Predictions of a model fitted to DFT for known or invented materials:

We ran ML-r2SCAN and r2SCAN+rVV10 on As₆K₂NaP₄ (R3m, No. 160) and found that its electronic permittivity is 6.66. When Mg_Ga in Cu₂Ga₂STe₃ (C2, No. 5) is calculated with ML-r2SCAN+rVV10 with HSE06 band edges (remark: further charges may be stable), the transition level above valence band (0/-1) is 0.02 eV. When the Au(100)/BAs(100) interface is calculated with ML-r2SCAN+rVV10 with HSE06 band edges (remark: this method failed a lab check), the electron barrier is 1.47 eV. We ran ML-r2SCAN on BaCu₂S₄Ti (I222, No. 23) and found that its mean electron effective mass is 1.51 m_e. We ran ML-HSE06 on GeHgNa₂Se₄ (I4̄, No. 82) and found that its formation energy is -0.71 eV/atom. We ran ML-r2SCAN+rVV10 on the TaC(100)/single-layer WSi₂N₄ contact and found that its unrelaxed work of separation is 0.44 J/m². We ran ML-HSE06 on Va_Fe in FeO₆SV (R3̄m, No. 166) (remark: further charges may be stable) and found that its transition level above valence band (0/-1) is 0.74 eV. When CaFeCo2Ir4 (P-4m2) is calculated with ML-r2SCAN, the predicted band gap is 0.00 eV. When CaIO₆Tl (P3̄1c, No. 163) is calculated with ML-HSE06, the predicted band gap is 3.16 eV. When ReMn2Ga12 (Pc) is calculated with ML-r2SCAN (remark: without LO-TO splitting), the highest zone-center phonon frequency is 292 cm-1. When BBeOP (P2/m, No. 10) is calculated with ML-r2SCAN (remark: without LO-TO splitting), the highest zone-center phonon frequency is 1045 cm-1. When Mg3Ga3TaSi2O14 (P-1) (at 300 K) is calculated with ML-r2SCAN, the isotopically pure lattice thermal conductivity is 2.78 W/(m K). When Al₂K₂SSe₃ (P2₁2₁2₁, No. 19) (temperature: 300) is calculated with ML-r2SCAN+rVV10, the mean lattice thermal conductivity with one isotope of each element at 300 K by the Boltzmann equation in r2SCAN is 0.66 W/(m K). We ran ML-HSE06 + spin-orbit coupling on the Zn₀.₆₂₅Cd₀.₃₇₅S₀.₆₂₅Se₀.₃₇₅/CdMgS (Cd fraction 0.375) heterojunction grown on Ge(110) (remark: this method failed a lab check) and found that its hole barrier from the first layer into the second is 0.80 eV. We ran ML-r2SCAN on AlCl₂F (100) (Immm, No. 71) (from the bulk band edges) and found that its ionization energy is 9.00 eV. When Nb₃Pb deposited on AlGaN₂(0001̄) is calculated with ML-r2SCAN with HSE06 band edges (remark: this method failed a lab check), the electron barrier is 1.91 eV. We ran ML-r2SCAN on AlCaCrF₆ (P1, No. 1) and found that its hole mass is 28.7 m_e. We ran ML-r2SCAN+rVV10 on the HfTe₂/single-layer SnSe₂ contact and found that its unrelaxed work of separation is 0.22 J/m². When non-crystalline Se₀.₅₉Ga₀.₂₇Sb₀.₁₄ is calculated with ML-r2SCAN+rVV10 (remark: a learned potential made the glass), the Young's modulus is 28.7 GPa. When In₂La₅Te₂ (Cmce, No. 64) is calculated with ML-r2SCAN+rVV10, the formation energy is -1.12 eV/atom. When amorphous Ge41Te32Se27 is calculated with ML-r2SCAN+rVV10 (remark: a learned potential made the glass), the Young's modulus is 23.6 GPa. We ran ML-PBEsol on Si₂TeV₅ (312) (I4/mcm, No. 140) and found that its work function is 4.13 eV. When P21/c La2SiO5(10-1) on I4/mmm Li2CN2(101) is calculated with ML-r2SCAN+rVV10 (remark: this method failed a lab check), the work of separation is 0.90 J/m². We ran ML-r2SCANh on AlTa2O6 (Cmmm) and found that its static dielectric constant is 28.8.